Surrogate-model predictions

Within ML-estimated r²SCAN+rVV10, ZrC (001) (rock salt structure) covered by CuPd (110) (remark: this method has passed no lab check, and failed one on pairs that react) is found to have a separation work of 2.8 J/m². Within ML-estimated r²SCAN+rVV10, IrGe4 (10-10) on top of Cu2MgSiSe4 (010) (remark: this method failed a lab check: work of separation) is found to have an ideal work of separation (W_sep) of 0.9 J/m². Within ML-estimated r²SCAN+rVV10, TaIr3 (111) on top of SrAg5 (0001) is found to have an ideal work of separation (W_sep) of 3.2 J/m². LaMg2 (111) on top of Mg (10-10) was studied in ML-estimated r²SCAN+rVV10, where its ideal work of separation (W_sep) equals 1.7 J/m². Pnma PtGe(001) on P63/mmc AuSn(0001) was studied in ML-estimated r²SCAN+rVV10, where its ideal work of separation (W_sep) equals 1.8 J/m². Within ML-estimated r²SCAN+rVV10, Th3P4 (110) on top of SnF3 (110) is found to have an ideal work of separation (W_sep) of 2.2 J/m². Cmce Ga(100) on I4/mcm Ta2B(101) was studied in ML-estimated r²SCAN+rVV10, where its ideal work of separation (W_sep) equals 3.5 J/m². Within ML-estimated r²SCAN+rVV10, I4/mcm Mo2B(001) on Fm-3m LiF(100) (remark: this method failed a lab check: work of separation) is found to have an ideal work of separation (W_sep) of 0.7 J/m². HfGe2 (001) on top of Sb2Te3 (0001) was studied in ML-estimated r²SCAN+rVV10 (remark: this method failed a lab check: work of separation), where its ideal work of separation (W_sep) equals 0.6 J/m². P63/mmc ZrNi3(0001) on P42/mnm RuO2(101) was studied in ML-estimated r²SCAN+rVV10, where its ideal work of separation (W_sep) equals 3.6 J/m². Within ML-estimated r²SCAN+rVV10, Zr2InN (0001) on top of tetragonal BaTiO3 (100) (remark: this method failed a lab check: work of separation) is found to have an ideal work of separation (W_sep) of 3.3 J/m². Pd4S (100) on top of Pb2O3 (100) was studied in ML-estimated r²SCAN+rVV10 (remark: this method failed a lab check: work of separation), where its ideal work of separation (W_sep) equals 1.5 J/m². Within ML-estimated r²SCAN+rVV10, Ti2GaC (0001) on top of Nb6C5 (11-1) is found to have an ideal work of separation (W_sep) of 4 J/m². MoP (10-11) on top of Be (0001) was studied in ML-estimated r²SCAN+rVV10, where its ideal work of separation (W_sep) equals 3.2 J/m². HfGeO4 (112) on top of AgAlTe2 (101) was studied in ML-estimated r²SCAN+rVV10, where its ideal work of separation (W_sep) equals 0.9 J/m². Within ML-estimated r²SCAN+rVV10, Ti2C (110) on top of Ni3Ge (110) is found to have an ideal work of separation (W_sep) of 5.2 J/m². Within ML-estimated r²SCAN+rVV10, Cr3C2 (001) on top of Cu2ZnSiTe4 (001) (remark: this method failed a lab check: work of separation) is found to have an ideal work of separation (W_sep) of 1.9 J/m². PrPt2 (100) on top of SrSnO3 (010) was studied in ML-estimated r²SCAN+rVV10 (remark: this method failed a lab check: work of separation), where its ideal work of separation (W_sep) equals 3.4 J/m². Within ML-estimated r²SCAN+rVV10, Pnma Ir2Si(010) on Fm-3m Rh(110) is found to have an ideal work of separation (W_sep) of 4.6 J/m². Cs2HgO2 (110) on top of CsCl (100) was studied in ML-estimated r²SCAN+rVV10, where its ideal work of separation (W_sep) equals 0.2 J/m². Within ML-estimated r²SCAN+rVV10, TaNi3 (001) on top of CoSn2 (101) is found to have an ideal work of separation (W_sep) of 2.9 J/m². Cu (110) on top of Mo3Al2C (110) was studied in ML-estimated r²SCAN+rVV10, where its ideal work of separation (W_sep) equals 3.8 J/m². LaCd (110) on top of Ta (110) was studied in ML-estimated r²SCAN+rVV10, where its ideal work of separation (W_sep) equals 2.7 J/m². Within ML-estimated r²SCAN+rVV10, AuSn (0001) on top of Ta (110) is found to have an ideal work of separation (W_sep) of 3.6 J/m².